Approximate values from a learned model for real and hypothetical materials (not calculations)

Yb-Co-Cu compound Yb₄CoCu (space group I422); ML-DFT (r2SCAN); reflectance (550 nm) 60 %